Predictions of a model fitted to DFT for materials that may not exist:

Crystal & Theory & Remark & Energy of formation ΔEf [eV/atom] \\
\hline
melt-quenched amorphous Hf0.84Zr0.16O1.31N0.46 & ML-r2SCAN+rVV10 & a learned potential made the glass & -3.2 \\
melt-quenched amorphous 74.7SiO2–24.2GeO2–1P2O5 (mol%) & ML-r2SCAN+rVV10 & a learned potential made the glass & -2.6 \\